Estimates for ideal, clean interfaces

ML-estimated r²SCAN+rVV10 predicts that the rhombohedral Pt2Te3(0001)/tetragonal TlInSe2(100) interface (remark: this method failed a lab check: work of separation) has a separation work of 0.29 J m⁻².

ML-estimated r²SCAN+rVV10 gives the fcc Cu(110)/tetragonal Pd4Se(001) interface a separation work of 3.56 J m⁻².

ML-estimated r²SCAN+rVV10 gives the rhombohedral RbLaO2(10-14)/trigonal Er2O2Se(0001) interface a separation work of 0.81 J m⁻².

ML-estimated r²SCAN+rVV10 gives the hexagonal Mg(10-11)/orthorhombic K2Se3(110) interface (remark: this method failed a lab check: work of separation) a separation work of 1.47 J m⁻².

ML-estimated r²SCAN+rVV10 predicts that the monoclinic CuAl(10-1)/cubic TbHg(110) interface has a separation work of 2.32 J m⁻².

ML-estimated r²SCAN+rVV10 gives the cubic CoAl(110)/orthorhombic CaZrO3(010) interface (remark: this method failed a lab check: work of separation) a separation work of 1.36 J m⁻².

ML-estimated r²SCAN+rVV10 gives the orthorhombic CaTi2O4(010)/orthorhombic NbB(010) interface a separation work of 3.73 J m⁻².

ML-estimated r²SCAN+rVV10 gives F-43m AlP(110) on Pnma NdGaO3(110) a separation work of 1.57 J m⁻².

ML-estimated r²SCAN+rVV10 gives the hexagonal Hf2S(10-12)/tetragonal CaO2(001) interface (remark: this method failed a lab check: work of separation) a separation work of 7.19 J m⁻².

ML-estimated r²SCAN+rVV10 gives the trigonal BaMg2Sb2(10-11)/rock-salt NaH(100) interface a separation work of 0.39 J m⁻².

ML-estimated r²SCAN+rVV10 predicts that the trigonal CaIr2P2(10-10)/half-Heusler NdPdBi(100) interface has a separation work of 2.22 J m⁻².

ML-estimated r²SCAN+rVV10 gives the bcc W(111)/B2 TiTc(110) interface a separation work of 4.85 J m⁻².

ML-estimated r²SCAN+rVV10 gives Cmcm TiSi2(010) on Pnma Ca2Ge(100) (remark: this method failed a lab check: work of separation) a separation work of 1.28 J m⁻².

ML-estimated r²SCAN+rVV10 gives I4/mcm Mo5Si3(110) on I4/mcm Nb5Si3(100) a separation work of 4.07 J m⁻².

ML-estimated r²SCAN+rVV10 predicts that the tetragonal Y2BiO2(001)/hexagonal Ta2AlC(0001) interface has a separation work of 3.06 J m⁻².

ML-estimated r²SCAN+rVV10 predicts that the hexagonal Ru(0001)/rhombohedral Bi(0001) interface has a separation work of 1.51 J m⁻².

ML-estimated r²SCAN+rVV10 gives HfC(110) covered by Fe(110) (remark: this method has passed no lab check, and failed one on pairs that react) an ideal work of separation (W_sep) of 4.75 J m⁻².

ML-estimated r²SCAN+rVV10 gives the fcc Au(110)/hexagonal CdS(0001)A interface (remark: this method failed a lab check: work of separation) a separation work of 1.31 J m⁻².

ML-estimated r²SCAN+rVV10 gives the CrB-type TaB(111)/rock-salt NaI(100) interface (remark: this method failed a lab check: work of separation) a separation work of 0.67 J m⁻².

ML-estimated r²SCAN+rVV10 gives Fm-3m NaH(100) on P63/mmc YCuO2(10-10) a separation work of 0.67 J m⁻².

ML-estimated r²SCAN+rVV10 predicts that the orthorhombic Pt3Ge2(100)/β-PbF2(111) interface (remark: this method failed a lab check: work of separation) has a separation work of 0.72 J m⁻².

ML-estimated r²SCAN+rVV10 gives the γ′-Cu3Al(100)/rhombohedral Bi2Te2Se(0001) interface (remark: this method failed a lab check: work of separation) a separation work of 0.65 J m⁻².

ML-estimated r²SCAN+rVV10 predicts that LaInO3(001) covered by Nb(110) (remark: this method failed a lab check: a work of adhesion's change between two substrates) has an ideal work of separation (W_sep) of 3.57 J m⁻².

ML-estimated r²SCAN+rVV10 gives the cubic Ir(110)/MAX-phase Ti2AlN(10-10) interface a separation work of 3.75 J m⁻².

ML-estimated r²SCAN+rVV10 gives the MAX-phase Ti2GaN(0001)/orthorhombic LaYO3(110) interface (remark: this method failed a lab check: work of separation) a separation work of 2.47 J m⁻².

ML-estimated r²SCAN+rVV10 gives the orthorhombic NiSi(111)/orthorhombic CaAg(001) interface a separation work of 2.34 J m⁻².

ML-estimated r²SCAN+rVV10 predicts that Im-3m Nb(110) on P63/mmc V2GaC(0001) has a separation work of 4.97 J m⁻².

ML-estimated r²SCAN+rVV10 gives the B2 VTc(110)/orthorhombic HfSi2(010) interface a separation work of 4.83 J m⁻².

ML-estimated r²SCAN+rVV10 gives the bcc K(111)/hexagonal LiO(10-10) interface (remark: this method failed a lab check: work of separation) a separation work of 1.32 J m⁻².

ML-estimated r²SCAN+rVV10 gives the hexagonal PtSb(10-10)/orthorhombic CoAsS(120) interface (remark: this method failed a lab check: work of separation) a separation work of 0.93 J m⁻².

ML-estimated r²SCAN+rVV10 gives the fcc Pd(111)/CsCl-type ThTe(110) interface a separation work of 3.71 J m⁻².

ML-estimated r²SCAN+rVV10 predicts that Fm-3m LuS(100) on I-4m2 KGa3(112) (remark: this method failed a lab check: work of separation) has a separation work of 1.15 J m⁻².